Machine-learning estimates, not calculations

- 4H-SiC (P63mc), H substituting for C adjacent to substitutional Sr on the Si site: ML-estimated HSE06 (remark: shallow levels aren't counted) transition level for -2/-3 relative to the VBM 2.83 eV
- hexagonal BN, nearest-neighbor pair of a Cr atom at an interstitial site and a Be_B substitution: surrogate HSE06 binding energy for Be_B(-1) + Cr_i(+1) → Be_B–Cr_i(0) 1.84 eV
- anatase TiO2, Cu_i defect paired with Ga on the Ti sublattice at nearest-neighbour distance: ML-estimated HSE06 (remark: shallow levels aren't counted) +1/0 level below the conduction band minimum 1.4 eV
- In0.5Ga0.5As, with In and Ga in alternate (001) planes (the real alloy is mostly random), Li on In's site next to Na on In's site: estimated HSE06 (remark: shallow levels aren't counted) transition level above valence band (0/-1) 0.17 eV
- wurtzite GaN, Au(i) in charge state -1: estimated r2SCAN migration enthalpy 0.88 eV
- fluorite CaF2, Si substituting for F next to C on the Ca sublattice: ML-HSE06 (remark: shallow levels aren't counted) location of ε(+1/0) above the valence band edge 5.08 eV
- zinc-blende GaAs, nearest-neighbour configuration of Cl occupying one As site and the Cl_i defect: estimated HSE06 (remark: shallow levels aren't counted) (+1/-1) level measured from the valence band maximum 1.27 eV
- wurtzite BeO, Li_Be-V_Be pair: estimated HSE06 binding energy (positive if they attract) (Fermi level at the valence band's top) 0.93 eV
- rock-salt MgO, C_O-Na_Mg pair: ML-estimated HSE06 binding energy (attraction positive) for C_O(+1) + Na_Mg(-1) → C_O–Na_Mg(0) 0.84 eV
- monoclinic HfO2 (P21/c), Li at a Hf site next to S at an O site: estimated HSE06 (remark: shallow levels aren't counted) transition level for +5/+3 relative to the VBM 1.23 eV
- α-quartz SiO2, one Hf atom in place of a host Si atom in the first coordination shell of S substituting for O: ML-predicted HSE06 binding energy (positive if they attract) (Hf_Si(0) + S_O(+2) → Hf_Si–S_O(+2)) 1.87 eV
- α-Al2O3, complex of the O interstitial and Nb substituting for Al at nearest-neighbour separation: estimated HSE06 (remark: shallow levels aren't counted) thermodynamic charge transition level (-1/-2) from the valence band 6.16 eV
- wurtzite ZnO, manganese interstitial beside iron replacing a zinc atom: estimated HSE06 (remark: shallow levels aren't counted) E(+3/+2) − E_VBM 0.86 eV
- InGaZnO4 (P2/m), La on Ga's site next to Y on In's site, an ordered alloy: ML-predicted HSE06 binding energy (positive if they attract) (Fermi level at mid-gap) 0.08 eV
- zinc-blende InP, Cl_P-N_P complex: ML-HSE06 (remark: shallow levels aren't counted) ε(+2/+1) above the valence band maximum 1.06 eV
- bixbyite In2O3, S in place of one O atom next to a missing O atom: ML-HSE06 (remark: shallow levels aren't counted) location of ε(+4/+2) above the valence band edge 0.95 eV